According to ML-r²SCAN+rVV10, (SnO2)0.581(Ga2O3)0.29(SiO2)0.129 glass (remark: a learned potential made the glass) has a density of 5.7 g/cm³.